Surrogate-model predictions

With ML-estimated HSE06, we obtain for substitutional Cd on the In site and the Si-on-In substitution on neighbouring sites in c-In2O3 a reaction energy gain for Cd_In(-1) + Si_In(+1) → Cd_In–Si_In(0) of 0.61 eV.

With ML-HSE06, we obtain for As on Mg's site next to Re on Mg's site in rock-salt MgO (remark: shallow levels aren't counted) a +4/+3 thermodynamic level (from VBM) of 1.77 eV.

With surrogate HSE06, we obtain for the I_C-Se_C pair in 3C-SiC (space group F-43m) a neutral complex dissociation energy of -0.45 eV.

With estimated r2SCAN, we obtain for interstitial Pd in the +2 charge state in InGaAs2 (ordered zinc-blende) a rate-limiting migration barrier of 0.49 eV.

Calculations on the W_Hf-V_O complex in HfZrO4 (space group Pc) (an ordered alloy) with surrogate HSE06 (remark: shallow levels aren't counted) yield a transition level above valence band (-2/-4) of 5 eV.

With estimated HSE06, we obtain for Li on B's site next to interstitial Cr in cubic BAs (space group F-43m) a binding energy associated with Li_B(-2) + Cr_i(+1) → Li_B–Cr_i(-1) of 1.56 eV.

With surrogate hybrid DFT (HSE06), we obtain for S on Si's site next to interstitial vanadium (V, which isn't a vacancy) in diamond cubic Si (space group Fd-3m) an Eb (energy cost of separating the pair) for S_Si[0] + vanadium_i[+] → (S_Si–vanadium_i)[+] of 1.6 eV.

With estimated HSE06, we obtain for Ag on Si's site next to As on Si's site in α-quartz SiO2 (space group P3221) (remark: shallow levels aren't counted) a transition level above valence band (-2/-4) of 6.63 eV.

Calculations on the K interstitial adjacent to the W-on-Ga substitution in zinc-blende GaP with ML-HSE06 yield a binding energy (attraction positive) for W_Ga(+1) + K_i(+1) → W_Ga–K_i(+2) of -0.15 eV.

With ML-predicted r2SCAN, we obtain for migration of interstitial Si in ZrO2 (space group P21/c) (monoclinic, charge +2) a long-range migration barrier of 2.56 eV.

Calculations on Al replacing a Ga atom next to a Cu interstitial in wurtzite GaN with ML-predicted HSE06 (remark: shallow levels aren't counted) yield a ε(+2/+1) referenced to the valence band edge of 0.58 eV.

With ML-estimated HSE06, we obtain for the +2 state of interstitial Ca atoms in BN (space group F-43m) (zinc-blende) a migration barrier of 2.04 eV.

With estimated HSE06, we obtain for interstitial Li beside F substituting for O in litharge-type SnO a charge-conserving binding energy for F_O(+1) + Li_i(+1) → F_O–Li_i(+2) of -0.18 eV.

With estimated HSE06, we obtain for Na on Al's site next to a vacancy of O in α-Al2O3 a complex binding energy, Na_Al(-2) + v_O(+1) → Na_Al–v_O(-1) of 1.97 eV.

Calculations on a nearest-neighbor pair of Cu in place of one Ga atom and Ca at a Ga site in zinc-blende GaAs with surrogate HSE06 (remark: shallow levels aren't counted) yield an energy of the -2/-3 transition above the valence band top of 0.9 eV.

With ML-predicted r2SCAN, we obtain for the Nb interstitial carrying total charge +4 in rutile GeO2 a rate-limiting migration barrier of 1.49 eV.

Calculations on the nearest-neighbour configuration of N substituting for Ge and K occupying one Ge site in diamond-cubic Ge with estimated HSE06 (remark: shallow levels aren't counted) yield a E(-1/-2) − E_VBM of 0.53 eV.

Calculations on Zn migration by the vacancy mechanism in Ir (space group Fm-3m) (fcc, on Ir's site, paired with a vacancy of Ir) with estimated r2SCAN yield a kinetic barrier to long-range diffusion of 2.33 eV.

With estimated HSE06, we obtain for an O interstitial beside Fe on the Hf site in monoclinic HfO2 a binding energy (positive if they attract) (Fe_Hf(-1) + O_i(0) → Fe_Hf–O_i(-1)) of 0.36 eV.

With ML-predicted HSE06, we obtain for the F-on-O substitution as a nearest neighbour of substitutional Sr on the Sn site in rutile SnO2 (remark: shallow levels aren't counted) a position of the 0/-1 level above the VBM of 0.93 eV.

With ML-predicted HSE06, we obtain for a nearest-neighbor pair of a vacancy on the oxygen site and strontium in place of one zinc atom in zincite (ZnO) (remark: shallow levels aren't counted) a position of the +2/0 level above the VBM of 1.74 eV.

With surrogate HSE06, we obtain for the S_N-Cr_i pair in β-Si3N4 a binding energy (positive if they attract) (between neutral defects) of 1.5 eV.

With ML-predicted HSE06, we obtain for Ta at a site normally held by Ca as a nearest neighbour of a single Ca interstitial in fluorite CaF2 a binding energy (positive if they attract) (Ta_Ca(+1) + Ca_i(+2) → Ta_Ca–Ca_i(+3)) of -0.48 eV.

Calculations on an extra Na atom between lattice sites adjacent to C at a site normally held by O in β-Ga2O3 with ML-estimated HSE06 yield a fixed-charge binding energy for C_O(0) + Na_i(+1) → C_O–Na_i(+1) of 0.05 eV.

Calculations on mobile interstitial Pd carrying total charge +3 in anatase TiO2 with ML-HSE06 yield a migration enthalpy of 1.27 eV.

Calculations on a Ta_Sc substitution beside substitutional La on the Sc sublattice in bixbyite Sc2O3 with ML-predicted HSE06 (remark: shallow levels aren't counted) yield a CBM-referenced depth of ε(0/-1) of 0.28 eV.

Calculations on a complex of Hf in place of one Al atom and a missing As atom in zinc-blende AlAs with ML-HSE06 yield a binding energy evaluated at the conduction band's bottom of 1.45 eV.

Calculations on an As_C substitution next to an O interstitial in diamond with ML-HSE06 (remark: shallow levels aren't counted) yield a E_C − ε(+1/-1) of 2.61 eV.

Calculations on a complex of Cu in place of one Zn atom and an extra, interstitial Li atom in zinc-blende ZnSe with ML-estimated HSE06 (remark: shallow levels aren't counted) yield a +1/0 thermodynamic level (from VBM) of 0.12 eV.

With ML-HSE06, we obtain for Nb on the Zr sublattice in the first coordination shell of a single Na atom replacing Si in zircon (ZrSiO4) (remark: shallow levels aren't counted) a transition level below conduction band (+1/0) of 5.25 eV.

Calculations on Cd on In's site next to Ga on P's site in zinc-blende InP (space group F-43m) with ML-predicted HSE06 yield a complex binding energy for total charge +1 of 1.16 eV.

Calculations on a P atom occupying an Al site beside Mo at an Al site in wurtzite AlN (space group P63mc) with estimated HSE06 yield a binding energy (positive if they attract) (Mo_Al(0) + P_Al(+2) → Mo_Al–P_Al(+2)) of 0.35 eV.